Machine-learning estimates (not simulated directly).

BaTa$_{6}$O$_{16}$ (Amm2), vanadium-for-Ta substitution
functional: an ML model of the study of a defect (r2SCAN, against HSE06's band edges)
remark: further charges may be stable
defect formation energy at mid-gap under the most favorable growth conditions: 1.09 eV

crystalline HfWN$_{2}$ in contact with SiO$_{2}$
functional: ML-r²SCAN
remark: a learned potential made the glass; this method failed a lab check
effective metal work function: 4.56 eV

Mn2As3 (C2/m), (100) surface
functional: ML-r²SCAN
F adsorption energy (r2SCAN): -0.41 eV

Hg3SrF8 (I4/mmm), at 300 K
functional: ML-r²SCAN
k$_{L}$ (no isotope scattering): 2.08 W/(m·K)

La$_{3}$Rh$_{2}$Zn$_{2}$ (Pbcm)
functional: ML-r²SCAN
Drude plasma energy ħΩ_p: 2.12 eV

Fe8TiO14 (Pmc21)
functional: ML-r²SCAN
ε$_{∞}$: 6.11

Si(111) contacted by Hf$_{2}$Ga$_{3}$
functional: ML-r2SCAN with HSE06 band edges
remark: this method failed a lab check
electron Schottky barrier: 0.39 eV

LiBaAcIrSe$_{6}$ (F$\bar{4}$3m)
functional: ML-r²SCAN
formation energy: -1.26 eV/atom

Mn$_{2}$RuO$_{6}$ (P2$_{1}$2$_{1}$2)
functional: ML-r²SCAN
remark: without LO-TO splitting
top zone-centre optical mode: 729 cm-1

P2/c ScTaO4(110) on Pm-3m SrTiO3(100)
functional: ML-r2SCAN+rVV10 with HSE06 band edges
valence band discontinuity ΔE$_{v}$ (positive if higher in ScTaO$_{4}$): -0.73 eV

Cs$_{2}$Li$_{3}$InN$_{2}$O$_{8}$ (R$\bar{3}$m)
functional: ML-r2SCAN+rVV10
predicted energy band gap: 2.87 eV

FrCuGaF$_{6}$ (Imma)
functional: ML-r²SCAN
m$_{h}$: 13.9 m0